Surrogate-model predictions

polar orthorhombic hafnium oxide (Pca2$_{1}$, No. 29), pair made of N on the O site and a F interstitial defect
functional: surrogate DFT-HSE06
remark: shallow levels aren't counted
transition level above valence band (+4/+3): 1.19 eV

ordered Hf$_{0.5}$Zr$_{0.5}$O$_{2}$ (Pc, No. 7), pair made of a Hf antisite on the O site and a Cr interstitial defect, atomically ordered alloy
functional: ML-DFT-HSE06
remark: shallow levels aren't counted
transition level above valence band (-1/-2): 5.01 eV